Estimated by a model fitted to DFT

- SiC [P63mc], migration of interstitial phosphorus, 4H, charge +1: surrogate HSE06 rate-limiting migration barrier 1.63 eV
- polar orthorhombic HfO2, N_int in the -3 charge state: ML-predicted r2SCAN rate-limiting migration barrier 1.29 eV
- SnO2 [P42/mnm], S migration by the interstitial mechanism, rutile, charge +4: surrogate r2SCAN migration energy 1.6 eV
- Al2O3, interstitially diffusing Fe in charge state +2, θ-phase: ML-HSE06 migration enthalpy 0.59 eV
- Si2N2O [Cmc21], As on Si's site next to a vacancy of Si: estimated HSE06 complex binding energy for total charge +1 0.75 eV
- ZrO2, interstitially diffusing N in charge state +5, monoclinic: ML-HSE06 rate-limiting migration barrier 1.66 eV
- diamond cubic Si [Fd-3m], vanadium (V, which isn't a vacancy) on Si's site next to interstitial H: surrogate HSE binding energy (positive if they attract) (vanadium_Si(0) + H_i(+1) → vanadium_Si–H_i(+1)) 0.61 eV
- zinc-blende GaAs [F-43m], single Sb atom replacing Ga paired with Be substituting for Ga at nearest-neighbour distance: ML-estimated HSE06 association energy for Be_Ga(-1) + Sb_Ga(+2) → Be_Ga–Sb_Ga(+1) 0.56 eV
- rhombohedral LaAlO3, Ta atom at an interstitial site in charge state +2: estimated HSE06 migration barrier 1.9 eV
- AlAs [F-43m], migration of interstitial Ge, zinc-blende, charge 0: surrogate HSE06 migration energy 0.98 eV
- zinc-blende ZnSe, +1 state of the P_Se–V_Se complex: ML-estimated r2SCAN migration barrier 1.7 eV
- alpha-quartz silicon(IV) oxide, complex of Sb replacing Si and interstitial vanadium: ML-predicted HSE Eb (positive = bound) for Sb_Si⁻ + vanadiumᵢ⁰ ⇌ (Sb_Si-vanadiumᵢ)⁻ 1.42 eV
- wurtzite GaN, Ag substituting for Ga immediately neighbouring the S_N substitutional defect: surrogate HSE06 binding energy of the complex formed via Ag_Ga(0) + S_N(+1) → Ag_Ga–S_N(+1) 0.49 eV
- diamond, nearest-neighbour pair of one C atom in an interstitial position and one O atom in place of a host C atom: surrogate HSE06 binding energy with the Fermi level at the conduction band's bottom 4.66 eV
- TiC [Fm-3m], K_C–V_C pair, rock-salt: estimated r2SCAN diffusion barrier 4.39 eV
- bixbyite In2O3, extra, interstitial C atom next to interstitial N: surrogate HSE06 binding energy for E_F pinned at mid-gap 1.23 eV